Output of a DFT surrogate for materials that may not exist

At the ML-DFT-r2SCAN level, amorphous Si65Y27Ti8 oxide (remark: a learned potential made the glass) shows a formation energy of -3.2 eV/atom.
At the ML-r²SCAN+U level, Fr₂InMoF₆ (Pmmn) shows an electron effective mass of 1.1 m_e.
At the ML-DFT-r2SCAN level, the (101̄0) facet of NbPdSn (P6₃/mmc) shows a surface energy of 1.6 J/m2.
According to ML-DFT-r2SCAN, HfZr₅C₆ (C2/m) has a shear modulus of 178 GPa.